## ScCoCuGe2 (space group No. 160)
ML-r²SCAN results
E(lowest non-FM order) − E(FM): -7 meV per magnetic atom

## (OF2)(PF5) (space group No. 1)
ML-r2SCAN+rVV10 results
splitting of the top two valence bands: 0.05 eV

## ordered RuGe0.5Si0.5 (space group No. 123)
ML-r²SCAN results
Poisson ratio (ν): 0.34

## BaPtSeO6 (space group No. 149)
ML-r²SCAN results
m*_DOS (electrons): 3 m0

## Pr2Lu4Cu3O12 (space group Pna21)
ML-r²SCAN results
E_form (SOC): -2.9 eV per atom

## Pd3Sr4Au4 (space group No. 71)
ML-r²SCAN results
minimum unscreened plasma energy over polarizations: 2.9 eV

## ordered Ag3Ta0.5Nb0.5S4 (space group No. 115)
ML-r2SCAN+rVV10 results
m* of holes parallel to the (001) plane: 0.9 m0

## TlTiTaO5 (space group No. 62)
ML-HSE results
estimated band gap including spin-orbit coupling: 3.9 eV

## Sc5MgAu4 (space group P4/mmm)
ML-r²SCAN results
elastic tensor component C12: 75 GPa

## Co8Pt (space group No. 139)
ML-r²SCAN results
ρλ: 8 ×10⁻¹⁶ Ω m²

## I-42d AgInSe2(110)/Fm-3m ZrO2(110) junction
ML-r2SCAN+rVV10 with HSE06 band edges results
conduction-band edge of the film above that of the substrate: -1.8 eV

## Re4SnB7 (space group F222), neutral B vacancy, B-rich
ML-r²SCAN results
formation energy before relaxation: 1.1 eV

## C5H15TaO7As2 (space group No. 2)
ML-r2SCAN + SOC results
valence-band spin splitting: 0.0 meV

## LuAg7O12 (space group No. 204)
ML-r²SCAN results
net magnetic moment μ: 0.00 μB/atom

## Pm-3m FeCo(110)/P-4m2 Ga2AsP(100) [zincblende (110)] interface
ML-r2SCAN+rVV10 with HSE06 band edges results
remark: this method failed a lab check
EF − Ev at the interface: 1.0 eV

## Hf4MgZr9Ga2Sn2 (space group No. 6)
ML-r²SCAN results
absorption cross section per unit volume of a small sphere in water from 400 to 700 nm: 15 μm²/μm³

## NiPoPd2Se2 (space group No. 129)
ML-r²SCAN results
bulk modulus of elasticity: 74 GPa

## LaPtAuAl5 (space group No. 44)
ML-r²SCAN results
width of the hyperbolic frequency range: 0.00 eV

## Er7Tl3In2Ga4S24 (space group No. 148)
ML-r²SCAN results
remark: 4f moments left out
net magnetic moment μ: 0.00 μB/atom

## BiAuSe2 (space group No. 166)
ML-r2SCAN shifted to the HSE06 gap + SOC results
RI at 589 nm (polarization ⊥ c): 4.1

## Ca4Pd3Cu (space group No. 11)
ML-r²SCAN results
total DOS at the Fermi energy calculated with SOC: 0.35 per eV per atom

## ordered Cs0.5KLi0.5Te (space group No. 164), antimony atom occupying a tellurium lattice site
ML-r2SCAN+rVV10, against HSE06's band edges results
deepest defect transition level, from the nearer of the VBM and CBM: 1.2 eV

## Ba2Mn(BO3)2 (space group No. 12)
ML-r2SCAN+U results
T_ord (mean field): 17 K

## Pt5BiSi (space group No. 123)
ML-r²SCAN results
interband contribution to ε2 at 3 eV: 17

## ZnSb2Se4 (space group No. 12)
ML-r2SCAN+rVV10 results
Debye temperature from the mean lattice vibrational frequency: 226 K

## amorphous Ba50Ge33Si9Zr8 oxide
ML-r2SCAN+rVV10 results
remark: a learned potential made the glass
bond length averaged over all bonds: 2.41 Å

## CsGaTe2 (space group No. 15)
ML-r2SCAN+rVV10 results
net magnetic moment μ: 0.00 μB/atom

## Al3Y7In6O24 (space group No. 148)
ML-r²SCAN results
net magnetic moment μ: 0.00 μB/atom

## Sr2AuSb (space group No. 11)
ML-r²SCAN results
elastic tensor component C13: 25 GPa

## Sr2MgSbN (space group No. 11)
ML-r2SCAN and r2SCAN+rVV10 results
ionic contribution to the dielectric constant: 8

## La6GaTe5 (space group C2/m)
ML-r2SCAN+rVV10 results
elastic tensor component C66: 29 GPa

## Ag3Fr2I14 (space group No. 2)
ML-r2SCAN shifted to the HSE06 gap results
n(589 nm): 3.1